Estimated by a model fitted to DFT

fluorite-type cobalt disilicide, vacancy-assisted diffusion of substitutional palladium on silicon sites | ML-DFT-r2SCAN | migration barrier 1.79 eV
θ-aluminum oxide, Moᵢ diffusion, neutral charge state | ML-DFT-r2SCAN | migration barrier 0.48 eV
zinc-blende boron nitride, vacancy-assisted diffusion of substitutional rhenium on boron sites, 1+ charge state | ML-estimated DFT-HSE06 | migration barrier 3.95 eV
4H-silicon carbide, lithium–silicon defect pair (Li_Si–Si_C) | surrogate DFT-HSE06 | binding energy Eb for Li_Si⁰ + Si_C⁺ -> (Li_Si-Si_C)⁺ (> 0 is attractive) 3.15 eV
HfO2 (Pca21), Li on Hf's site next to Zr on Hf's site | surrogate DFT-HSE06 (remark: shallow levels aren't counted) | ε(3-/-) − Ev 1.66 eV
2H-WSe2 (P63/mmc), Li on W's site next to interstitial Cu | estimated DFT-HSE06 | binding energy Eb for Li_W³⁻ + Cuᵢ⁰ -> (Li_W-Cuᵢ)³⁻ (> 0 is attractive) 1.54 eV
HZO (No. 7), iron–yttrium defect pair (Fe_Hf–Y_Hf), compositionally ordered alloy | ML-predicted DFT-HSE06 | binding energy Eb for Fe_Hf³⁻ + Y_Hf⁻ -> (Fe_Hf-Y_Hf)⁴⁻ (> 0 is attractive) -0.36 eV
diamond cubic silicon, interstitial iron complexed with interstitial vanadium | ML-estimated DFT-HSE06 | binding energy Eb for Feᵢ⁰ + vanadiumᵢ⁺ -> (Feᵢ-vanadiumᵢ)⁺ (> 0 is attractive) 0.66 eV
zinc-blende gallium arsenide (No. 216), carbon–titanium defect pair (C_As–Ti_Ga) | ML-predicted DFT-HSE06 (remark: shallow levels aren't counted) | ε(-/0) − Ev 0.98 eV
β-Ga2O3 (C2/m), As on O's site next to interstitial Na | ML-DFT-HSE06 | binding energy Eb for As_O³⁺ + Naᵢ⁺ -> (As_O-Naᵢ)⁴⁺ (> 0 is attractive) -0.8 eV
rhombohedral LAO (No. 167), beryllium–lithium defect pair (Be_La–Liᵢ) | ML-DFT-HSE06 (remark: shallow levels aren't counted) | ε(+/2+) − Ev 0.43 eV
α-quartz germania, Agᵢ diffusion, 2+ charge state | ML-estimated DFT-r2SCAN | migration barrier 0.25 eV
2H-aluminum nitride, calcium–manganese defect pair (Ca_Al–Mn_Al) | estimated DFT-HSE06 | binding energy Eb for Fermi energy at mid-gap (> 0 is attractive) -0.2 eV
ZnO (P63mc), Re migration by the interstitial mechanism, wurtzite, charge +2 | estimated DFT-r2SCAN | migration barrier 1.09 eV
tetragonal zirconium dioxide, Cᵢ diffusion, 2- charge state | ML-estimated DFT-r2SCAN | migration barrier 1.66 eV
cubic boron arsenide, phosphorus–sulfur defect pair (P_B–S_As) | ML-DFT-HSE06 (remark: shallow levels aren't counted) | ε(-/0) − Ev 1.68 eV
β-Si3N4 (P63/m), B on Si's site next to Sn on Si's site | ML-estimated DFT-HSE06 (remark: shallow levels aren't counted) | Ec − ε(-/0) 4.88 eV
rutile tin dioxide, Feᵢ diffusion, 1+ charge state | ML-estimated DFT-HSE06 | migration barrier 0.21 eV
sinoite (disilicon dinitride oxide), carbon–gallium defect pair (C_N–Ga_N) | surrogate DFT-HSE06 (remark: shallow levels aren't counted) | ε(2-/-) − Ev 5.04 eV
anatase titanium dioxide, aluminum–lithium defect pair (Al_Ti–Liᵢ) | estimated DFT-HSE06 (remark: shallow levels aren't counted) | Ec − ε(0/+) 2.97 eV
MoS2 (P63/mmc), Ni migration by the interstitial mechanism, bulk 2H, charge +2 | estimated DFT-HSE06 | migration barrier 0.97 eV
antiferrodistortive STO, magnesium–nitrogen defect pair (Mg_Ti–Nᵢ) | ML-estimated DFT-HSE06 | binding energy Eb for neutral pair from neutral constituents (> 0 is attractive) 2.45 eV
α-gallium nitride, manganese–selenium defect pair (Mn_Ga–Se_N) | estimated DFT-HSE06 | binding energy Eb for Fermi energy at the conduction band edge (> 0 is attractive) 0.87 eV